This document contains no calculations or measurements, only machine-learned estimates of what each named method would give. Some random noise has been added.

As for silicon with the F_i defect sitting right next to Ca on the Si sublattice, the pairing energy (isolated neutral defects minus neutral pair, positive if bound) with ML-estimated HSE06 comes out at about 2.6 eV.
The table lists the ML-estimated HSE06 pair binding energy (energy of the isolated neutral defects minus that of the neutral pair) for Si (Fd-3m) containing N on a host lattice site and an extra Pt atom between lattice sites as nearest neighbours as about 1.79 eV.
In the case of the nearest-neighbour pair of one Sn atom in place of a host Si atom and an extra Hf atom between lattice sites in SiGe, the binding energy (separated minus paired, all defects neutral) from ML-estimated HSE06 is 0.11 eV.
Checked the ML-estimated HSE06 pair binding strength (energy by which the neutral pair lies below its separate neutral constituents) for one Cr atom in place of a host Si atom and the Li interstitial on neighbouring sites in silicon and got 1.60 eV.
